Output of a DFT surrogate for possibly hypothetical materials (not first-principles results)

We ran ML-DFT-r2SCAN on a neutral N vacancy in Ga8B6C3N9 (R-3m) (N-rich) and found that its formation energy E_f is 4.5 eV. We ran ML-r2SCAN+rVV10 on a neutral missing selenium atom in Cu₅Te₂Se₂ (C2/m, no. 12) (Se-rich limit) and found that its formation energy E_f is 1.8 eV.